# A fitted model's guesses for real and hypothetical materials

Calculations on the rosiaite-type PbSb2O6(10-11)/orthorhombic YAlO3(100) interface, fit 2 with ML-r2SCAN+rVV10 with HSE06 band edges yield a valence band offset ΔEv (positive if lower in YAlO3) of 0.96 eV.